Estimates, from a fitted model

# ML-estimated band gap [eV]
InV3(PbO4)3: 2.7
K$_2$NiSe$_2$H$_4$O$_2$: 2.5
Sb$_2$Pd$_3$S$_8$: 1.5
BaMg2As2: 1.5
Cu$_2$Sn$_{0.26}$Si$_{0.74}$S$_3$: 1.9
In$_2$SrSe$_4$: 2.4
BiCsO$_6$Ti$_2$ (P4mm, No. 99): 3.3
BiSCl$_{0.69}$I$_{0.31}$: 1.7
SrNbNS2: 1.3
Mn$_3$Ta$_{1.97}$Nb$_{0.03}$O$_8$: 3.1
Al$_{0.97}$Ga$_{0.03}$AgSe$_2$: 2.6
Mn$_{0.07}$Zn$_{0.93}$Te: 2.3
In2Se2.9Te0.1: 1.6
AlVZnO5: 3.0
Cs$_3$Bi$_{1.46}$Sb$_{0.54}$Br$_9$: 2.5
BaLa$_2$Sb$_2$IrO$_9$: 1.9
Co2H4C3ON4: 3.2
V$_{0.1}$Co$_{0.9}$F$_2$: 4.6
CuBSeO: 2.8
Eu$_3$Ge$_2$Li$_2$S$_8$ (I$\bar{4}$3d, No. 220): 2.2
Sn$_{0.07}$Ca$_{0.93}$Se: 3.4
CeAuMoO6: 2.2
Mn$_{0.8}$Te$_{0.2}$O: 2.4
Ba$_{0.14}$Pb$_{0.86}$HfO$_3$: 3.5
Ag$_{0.02}$Cu$_{1.98}$MgS$_4$Sn: 1.6
CdFe1.85Co0.15O4: 1.9
Ca3F3DySe3: 2.8
PdS$_{1.7}$O$_{0.3}$: 1.1
W$_4$Al$_2$O$_{11}$: 0.9
K$_2$BaSi$_2$O$_6$ (P2$_1$, No. 4): 6.2
AgZnDyO$_3$: 3.0
KMnRbSe4Si: 2.6